Ga2CaO4 [Imma], native Ca interstitial (Ca_i) | ML-r²SCAN with HSE06 band edges (remark: further charges may be stable) | transition level above valence band (+1/0): 4.00 eV
MoZnN2 [P63/mmc], native Mo interstitial (Mo_i) | ML-r²SCAN with HSE06 band edges (remark: further charges may be stable) | transition level above valence band (+1/0): 0.67 eV
Mo3BaO10 [P21/c], Mn substituting for Mo (Mn_Mo) | ML-r²SCAN with HSE06 band edges (remark: further charges may be stable) | transition level above valence band (+1/0): 1.57 eV
Ba3SrO4 [Cmmm], Br on O's site | ML-HSE06 (remark: further charges may be stable) | transition level above valence band (+1/0): 3.40 eV